SnO2 (P42/mnm, tetragonal), point defect Co_Sn
functional: ML-hybrid DFT (HSE06)
remark: further charges may be stable
transition level above valence band (+1/0): 0.3 eV